Output of a DFT surrogate for materials that may not exist (not first-principles results)

Crystal	Method	Interfacial energy [J/m^2]
Nb3Sn on H-terminated diamond(001)	ML-r2SCAN	1.6
interface between Er and ZnTe(110)	ML-r2SCAN	-2.1
interface between CuGa2 and GaAs(001)	ML-r2SCAN	0.7
interface between Ca5Ag3 and Ge(001)	ML-r2SCAN	-0.8
interface between RuAl and 4H-SiC(0001)	ML-r2SCAN	1.9
interface between TaRu and GaP(110)	ML-r2SCAN	0.5
interface between YCu2 and GaSb(001)	ML-r2SCAN	-0.6
interface between ZrRuSi and Cd2SeTe(001)	ML-r2SCAN	0.4
interface between YIr2 and AlN(0001)	ML-r2SCAN	1.8
CuTe on H-terminated diamond(111)	ML-r2SCAN	-0.4
interface between RuAl and CdS(0001)	ML-r2SCAN	0.7
interface between Ir and SiGe(001)	ML-r2SCAN	-1.2
interface between CoIn3 and Ga2AsP(110)	ML-r2SCAN	0.7
Zr2Rh on InAs(110)	ML-r2SCAN	-0.4
interface between V and InGaAs2(001)	ML-r2SCAN	0.1
interface between Pd2As and ZnO(10-10)	ML-r2SCAN	1.2
interface between ZrSi2 and ZnO(10-10)	ML-r2SCAN	-1.5
interface between Y3Ge5 and AlN(000-1)	ML-r2SCAN	1.4
interface between Au2Pb and F-terminated diamond(111)	ML-r2SCAN	-5.2
RhSn2 on ZnS(110)	ML-r2SCAN	1.0
interface between Er3Si5 and AlP(110)	ML-r2SCAN	0.2
interface between Pt3Si and c-BN(110)	ML-r2SCAN	3.5
AuGa2 on H-terminated diamond(111)	ML-r2SCAN	-0.3
interface between LaRu2 and O-terminated diamond(110)	ML-r2SCAN	-2.0
interface between Ni2In and H-terminated diamond(001)	ML-r2SCAN	0.9
NbCr2 on SiGe(001)	ML-r2SCAN	0.5
Ir2Si on β-Ga2O3(100)	ML-r2SCAN	1.2
Hf5Si3 on H-terminated diamond(001)	ML-r2SCAN	2.2
interface between W2B and Ge(110)	ML-r2SCAN	1.9
interface between Er3Si5 and 3C-SiC(001)	ML-r2SCAN	1.7
interface between Nb3Au and CdZnTe2(001)	ML-r2SCAN	0.8
interface between ScZn and AlGaN2(000-1)	ML-r2SCAN	-0.5